Rough figures, taken from calculations and perturbed at random

monoclinic HfO2 (P21/c), Mg on Hf's site next to Sr on Hf's site
functional: approximate HSE06
remark: Mg_Hf–Sr_Hf(-4) may not be converged
binding energy (positive if they attract) (Mg_Hf(-2) + Sr_Hf(-2) → Mg_Hf–Sr_Hf(-4)): -0.14 eV

AlN, Si_int carrying total charge 0, wurtzite
functional: approximate HSE06
rate-limiting migration barrier (within the (0 0 1) plane): 0.1 eV

Ga2O3 (C2/m), Ge migration by the interstitial mechanism, β-phase, charge +2
functional: approximate HSE06
long-range migration barrier (along [0 1 0]): 1.01 eV

Hf0.5Zr0.5O2 in hafnia's polar orthorhombic form, with Hf and Zr in alternate (001) planes, Sc-on-Hf substitution adjacent to La occupying one Hf site
functional: approximate HSE06
remark: the host may rearrange around La_Hf–Sc_Hf(+1); the host may rearrange around La_Hf(+1)
complex binding energy, La_Hf(+1) + Sc_Hf(0) → La_Hf–Sc_Hf(+1): 0.52 eV

ZrSiO4 (I41/amd), F-on-O substitution and P substituting for Si on neighbouring sites
functional: approximate HSE06
remark: some electrons of F_O–P_Si(-4) may be the host's own; the host may rearrange around F_O(-1); some electrons of P_Si(-3) may be the host's own
binding energy at E_F = the host's own trapped electron's level: 1.62 eV

alpha-quartz GeO2 (P3121), N_O substitution
functional: approximate HSE06
remark: the host may rearrange around N_O(+2)
ε(+2/+1) above the valence band maximum: 1.35 eV

θ-Al2O3, N at an O site next to a missing Al atom
functional: approximate HSE06
remark: N_O–v_Al can rearrange into a lower defect
binding energy in the neutral charge state: 3.07 eV

wurtzite GaN, Zn on Ga's site next to interstitial F
functional: approximate HSE06
remark: Zn_Ga–F_i can rearrange into a lower defect; F_i can rearrange into a lower defect
binding energy for all-neutral constituents: 1.44 eV

4H-SiC, 1NN complex of P substituting for Si with Mg on the Si sublattice
functional: approximate HSE06
ε(+1/0) measured down from the conduction band edge: 2.11 eV

tetragonal SrTiO3 (I4/mcm), vacant Sr site paired with a Sr vacancy
functional: approximate HSE06
remark: sensitive to the host's soft mode; the perfect host can distort, which the reference lacks; the host may rearrange around v_Sr–v_Sr(0); the host may rearrange around v_Sr(0)
energy released by the reaction v_Sr(0) + v_Sr(0) → v_Sr–v_Sr(0): 0.49 eV

monoclinic ZrO2 (P21/c), substitutional Ge on the Zr sublattice next to Ti on the Zr site
functional: approximate HSE06
energy of the -2/-3 transition above the valence band top: 4.05 eV

wurtzite ZnO, Mg on Zn's site next to Sn on Zn's site
functional: approximate HSE06
remark: at or just beyond a band edge in HSE06
transition level for +1/0 relative to the VBM: 2.76 eV

Sc2O3 (Ia-3), Sn interstitial carrying total charge +4, bixbyite
functional: approximate r2SCAN
long-range migration barrier (in all three dimensions): 2.45 eV

rhombohedral perovskite LaAlO3, vacancy of O next to a vacancy of O
functional: approximate HSE06
location of ε(+4/+2) above the valence band edge: 3.11 eV

bixbyite In2O3, N on O's site next to Zn on In's site
functional: approximate HSE06
binding energy for all-neutral constituents: 1.48 eV

InP (F-43m), Fe migration by the vacancy mechanism, zinc-blende, on In's site, paired with a vacancy of In, charge -3, unpaired electrons: 5
functional: approximate r2SCAN
migration barrier (in all three dimensions): 1.81 eV